Machine-learning estimates, not calculations

ML-estimated r2SCAN+rVV10 predicts that Mn2Au(110)/hexagonal CdS(10-10) (remark: this method failed a lab check: work of separation) has a work of separation W_sep of 1.11 J/m2.
ML-estimated r2SCAN+rVV10 gives NbSe2(0001)/PbS(110) (remark: this method failed a lab check: work of separation) a work of separation W_sep of 0.51 J/m2.
ML-estimated r2SCAN+rVV10 predicts that PdSb2(110)/cubic ZrO2(110) (remark: this method failed a lab check: work of separation) has a work of separation W_sep of 0.97 J/m2.
ML-estimated r2SCAN+rVV10 gives Tm2O2S(0001)/BP(100) a work of separation W_sep of 2.15 J/m2.
ML-estimated r2SCAN+rVV10 predicts that FeSn(10-10)/BP(110) (remark: this method failed a lab check: work of separation) has a work of separation W_sep of 1.98 J/m2.
ML-estimated r2SCAN+rVV10 gives SiC(110) [F-43m]/ZnSe2(110) a work of separation W_sep of 1.57 J/m2.
ML-estimated r2SCAN+rVV10 gives TiS3(10-1)/Th3Sb4(110) a work of separation W_sep of 0.83 J/m2.
ML-estimated r2SCAN+rVV10 predicts that cubic C(100)/ScAuSn(110) has a work of separation W_sep of 4.16 J/m2.